Estimates from a network trained on simulations for known or invented materials (not simulated directly).

Q: What does ML-PBEsol + SOC give for Hf2PdSe4S2 [C2/m]?
A: The intrinsic resistivity at 300 K is 78 μΩ·cm.